Estimated by a model fitted to DFT

[estimated HSE06] 4H-SiC, complex formed by a Bi-on-C substitution and vanadium in an interstitial position (remark: shallow levels aren't counted): (+1/+2) CTL above the VBM = 1.79 eV
[surrogate HSE06] silicon, 1NN complex of an interstitial Li atom with the Sb_Si substitutional defect (remark: shallow levels aren't counted): CBM-referenced depth of ε(+2/0) = 0.15 eV
[estimated HSE06] zinc-blende GaAs, complex of a single Te atom replacing As and Ge substituting for Ga at nearest-neighbour separation: complex binding energy for total charge +2 = -0.48 eV
[ML-estimated HSE06] alpha-GaN, nearest-neighbour pair of substitutional Ca on the Ga site and the La-on-Ga substitution: equilibrium binding energy at mid-gap = -0.03 eV
[ML-predicted HSE06] monoclinic HfO2, nearest-neighbor pair of Si replacing an O atom and Be substituting for Hf: defect-pair binding energy for Be_Hf(-2) + Si_O(+4) → Be_Hf–Si_O(+2) = 5.11 eV
[ML-HSE06] hexagonal La2O3, vacant O site immediately neighbouring a single Ni interstitial: complex binding energy with E_F at the conduction band's bottom = 0.74 eV
[estimated HSE06] α-Al2O3, zirconium in place of one aluminum atom beside a beryllium atom occupying an aluminum site: neutral-state association energy = 5.77 eV
[estimated r2SCAN] LaAlO3 [R-3c], Zr atom at an interstitial site, q = +4, rhombohedral: migration barrier = 2.84 eV
[estimated r2SCAN] Sc2O3 [Ia-3], diffusing F interstitials [-1], bixbyite: migration barrier = 1.7 eV
[surrogate HSE06] diamond, 1NN complex of Mg at a site normally held by C with the Li_i defect: binding energy (positive if they attract) (Fermi level at mid-gap) = 3.98 eV
[ML-predicted HSE06] bixbyite Y2O3, interstitial Be beside a vacant Y site (remark: shallow levels aren't counted): transition level above valence band (+3/+2) = 0.13 eV
[surrogate r2SCAN] MgO [Fm-3m], interstitial Au atoms, q = +3, rock-salt: migration enthalpy = 1.79 eV